Neural-network predictions for real and hypothetical materials

Task: estimate the ML model of a dielectric-dependent hybrid + SOC result for PbSn0.75Ti0.25O3/BaSnO3 on Sr0.5Ca0.5SnO3(001) (remark: this method failed a lab check).
Answer: hole barrier from the first layer into the second 1.3 eV

Q: What does ML-r2SCAN+rVV10 give for BaTaSbO6 in No. 163?
A: The static permittivity is 13.

Task: estimate the ML-DFT (r2SCAN) result for InFe2AlO6 in No. 15 (remark: without LO-TO splitting).
Answer: top optical phonon 770 cm⁻¹

Q: What does ML-DFT (r2SCAN) give for a neutral manganese vacancy defect (VMn) in MnSb3 in No. 194 (μ_Mn at the Mn-rich limit)?
A: The defect formation energy is 0.8 eV.